Values estimated by a neural network for known or invented materials (not first-principles results)

compound; space group; case; functional; remark; result
amorphous Ge14Se64Te22; -; -; ML-r2SCAN meta-GGA; a learned potential made the glass; static relative permittivity ε_r 13.0
La3 P4 Rh4; Immm; P_Rh + Rh_P antisite pair, charge: 0; ML-r2SCAN meta-GGA; -; total energy change on exchanging the positions of two nearby atoms 1.87 eV
Ba3 S5 Ti1; I4/mcm; V_Ba defect; ML-r2SCAN+rVV10 with HSE06 band edges; further charges may be stable; (0/−) acceptor level above the valence band 0.54 eV
As1 F1 Zr1; P2_1/c; (0 1 1) surface plane, from the bulk band edges; ML-HSE06 hybrid DFT; -; VBM depth below vacuum 5.13 eV
hexagonal MoS2(0001)/tetragonal Cu2ZnSnS4(100) heterojunction; -; -; ML-r2SCAN+rVV10 with HSE06 band edges; -; valence band step from Cu2ZnSnS4 to MoS2 0.76 eV
H2 Mg19 O4 Se14; I4; -; ML-r2SCAN+rVV10; without LO-TO splitting; highest Γ-point phonon frequency 1078 cm-1
Ac1 Bi1 O6 Ra2; R-3; Bi_Ra + Ra_Bi antisite pair, charge: 0; ML-r2SCAN meta-GGA; -; total energy change on exchanging the positions of two nearby atoms 3.01 eV
N2 Nb1 Ti1; Pmm2; (0 0 1) surface plane; ML-r2SCAN meta-GGA; -; surface energy per unit area 2.12 J/m2
film of K(110) on TaN-terminated ε-TaN-type TaN(0001); -; -; ML-r2SCAN+rVV10; this method failed a lab check; work of interfacial separation per unit area 1.45 J/m2
As2 Ga1 Se4 Te1; Pc; -; ML-r2SCAN+rVV10; without LO-TO splitting; highest Γ-point phonon frequency 289 cm-1
In4 O26 S4 Te4; P-1; -; ML-r2SCAN meta-GGA; -; hole effective mass m_h* 6.5 m0
Fm-3m Cs2SnCl6(100) on P63/m PrBr3(11-20); -; -; ML-r2SCAN+rVV10; this method failed a lab check; interface separation energy 0.14 J/m2
Au4 Bi2 Sr3; Cmmm; -; ML-r2SCAN+rVV10; -; bare plasma frequency ω_pl 3.68 eV
film of ErGa3 on AlGaAs2(001); -; -; ML-r2SCAN with HSE06 band edges; "this method failed a lab check; 4f levels left out"; electron Schottky barrier 0.67 eV
amorphous silicon strontium boron oxynitride (Si0.89Sr0.06B0.05O0.606N0.872); -; -; ML-r2SCAN+rVV10; a learned potential made the glass; E 157 GPa
cubic SrS(100) grown on monoclinic SrBiO3(010); -; -; ML-r2SCAN+rVV10; this method failed a lab check; interface separation energy 0.87 J/m2